Rough figures, taken from calculations and perturbed at random

Compound & Case & Theory & Remark & Pair binding energy (Sr_Hf(0) + Cu_i(+2) → Sr_Hf–Cu_i(+2)) [eV] \\
\hline
monoclinic HfO2 & Sr_Hf-Cu_i pair & approximate HSE06 & the host may rearrange around Sr_Hf(0) & 0.36 \\